Values estimated by a neural network for real and hypothetical materials

## triclinic Nd5CaSi12ON21 (P1, #1)
ML-HSE06 results
E_f: -1.44 eV atom⁻¹

## cubic CoAl(110)/α-Ti2Se(100)
ML-r²SCAN+rVV10 results
remark: this method failed a lab check
ideal work of separation (W_sep): 3.08 J/m2

## AgSi2As3 (Fm-3m)
ML-r2SCAN results
unscreened plasma frequency: 2.62 eV

## monoclinic Ti7HfZn16O32 (C2/m, #12), at 300 K
ML-r2SCAN results
isotopically pure lattice thermal conductivity: 4.0 W/(m·K)

## amorphous Si-B-O-N (cation ratio Si:B = 84:16, N/(N+O) = 0.42)
ML-r²SCAN with HSE06's shift results
remark: a learned potential made the glass; this method failed a lab check
predicted Tauc bandgap Eg: 5.21 eV

## RbNaSe2O7 (P-1)
ML-evGW0 results
predicted band gap: 7.75 eV

## tetragonal La10Ge3Au9 (P-4, #81)
ML-r²SCAN+rVV10 results
B0: 72 GPa

## single-layer α-In2Se3 (tetrahedral In down)/Os(10-10) interface
ML-r²SCAN+rVV10 results
ideal work of separation (unrelaxed): 4.05 J/m2

## hexagonal Sc6Ni3As6Pt5Rh3 (P6_3/mmc, #194), (10-13)-oriented surface
ML-r2SCAN results
WF: 4.19 eV

## monoclinic Cu5YO4 (P2/c, #13), substitutional N on the O site, in the growth that favours it most
ML-r²SCAN with HSE06 band edges results
remark: further charges may be stable
defect formation energy at mid-gap: 3.03 eV

## trigonal TiSe2(0001)/rhombohedral Bi2Se3(0001) stack
ML-r²SCAN+rVV10 with HSE06 band edges results
remark: this method failed a lab check
n-SBH: -0.18 eV

## orthorhombic MnFePa2O8 (Pmn2_1, #31), at 300 K
ML-r²SCAN+U results
isotopically pure lattice thermal conductivity: 4.5 W/(m·K)

## Ca5Sb3 deposited on AlGaN2(0001)
ML-r²SCAN with HSE06 band edges results
remark: this method failed a lab check
n-SBH: 0.92 eV

## triclinic Nb2SnO5 (P-1, #2), Vac_O migration, path: the easiest
ML-r²SCAN on a learned potential's paths results
migration barrier Em: 0.96 eV

## hexagonal SmK3Si2O7 (P6_3/mcm, #193)
ML-r2SCAN results
valence-band hole effective mass: 2.41 m_e

## amorphous MgZrOx (Mg:Zr = 65:35)
ML-r²SCAN+rVV10 results
remark: a learned potential made the glass
density: 4.11 g/cm³